- Hg2BeTe3 in #36: ML-r²SCAN formation energy -0.28 eV per atom
- RbFrZnH4 in #11: ML-r²SCAN mean electron effective mass 0.64 electron masses
- interface of CaSnO3 with Pb0.5Sr0.5TiO3, (001) orientation, at the in-plane lattice constant of BaTiO3: an ML model of a dielectric-dependent hybrid + SOC (remark: this method failed a lab check) hole barrier from the first layer into the second -1.81 eV
- Ni2TiGa in #225: ML-r2SCAN+rVV10 bulk modulus 193 GPa
- NaBaAlS3 in #62, (1 0 1) face, from the bulk band edges: ML-r²SCAN ionization potential 5.01 eV
- Sr3Lu4PbO10 in #99: ML-r²SCAN hole mass 1.16 m_e
- Ba2Bi2O5 in #102: ML-r²SCAN electronic permittivity 5.15
- Co43Al35Ta11B11 amorphous alloy (at.%): ML-r²SCAN (remark: a learned potential made the glass) density 7.65 g/cm³
- BL MgAl2Se4: ML-r2SCAN+rVV10 (remark: this method failed a lab check) work of separation 0.234 J/m²
- Hf7TiO16 in P1, Al on Ti's site: ML-HSE (remark: further charges may be stable) transition level above valence band (0/-1) 0.97 eV
- Mg2TaO4 in #71: ML-r²SCAN hole mass 1.72 m_e
- Ni2FO6 in #5: ML-r2SCAN+U shear modulus 22.0 GPa
- Sr3WO6 in #148, at T = 300 K: ML-r²SCAN isotopically pure lattice thermal conductivity 5.6 W/(m K)
- interface of Al0.875In0.125N with Ga0.6875Al0.3125N, (0001) orientation, at the in-plane lattice constant of Al0.375Ga0.625N: ML-HSE06 + SOC (remark: this method failed a lab check) hole barrier from the first layer into the second -0.23 eV
- V28Au12Si2C21 in #2, (0 0 1) face: ML-RPBE adsorption energy of C by RPBE 3.59 eV
- Pm-3m FeNi3(110) on I4/mmm SrO2(001): ML-r2SCAN+rVV10 (remark: this method failed a lab check) work of separation 4.05 J/m²